Estimates, from a fitted model

// NiB6: ML-estimated hardness is 23 GPa
Students should remember that BaSn3Rh has an ML-estimated hardness of 2.53 GPa.